Estimates, from a fitted model

# ML-estimated Young's modulus [GPa]; ML-estimated Debye temperature [K]; ML-estimated bulk modulus K [GPa]
W5GeB2 is 394 404 320
P0.65Mn0.35 is 305 695 130
TlGe2Ru is 111 240 100
platinum selenide (PtSe) is 72 192 100
ScC5N8H6 is 25.6 343 18
Ca(YbGe)2 is 77 231 58
hafnium zirconium tin carbide (Hf2Zr5Sn2C5) is 266 474 170
Ni4Sb10.2Sn1.8 is 106 236 80
Fe1.04Ge2.96N0.86 is 170 375 120
Zr1.3Cr1.7 is 107 323 120
Ti4MoB4 is 416 797 220
ZnHAgCS4 (Pc, #7) is 29.1 212 26
barium copper germanide (BaCuGe) is 57 213 50
DyFe0.6Mn1.4 intermetallic is 102 264 76
Mn0.88Ga1.12Co2 intermetallic is 213 375 180
Nb5SiC2 (I4/mcm, #140) is 331 513 230